Estimated by a model fitted to DFT

{"formula": "3C-SiC", "sg": "F-43m", "case": "Al on C's site next to Ge on C's site", "xc": "ML-estimated HSE06", "remark": "shallow levels aren't counted", "thermodynamic charge transition level (+2/+1) from the valence band [eV]": 0.37}
{"formula": "monoclinic HfO2", "sg": "P21/c", "case": "Cd_Hf substitutional defect next to Sc on the Hf sublattice", "xc": "surrogate HSE06", "remark": "shallow levels aren't counted", "0/-1 transition level relative to the CBM (downward) [eV]": 4.83}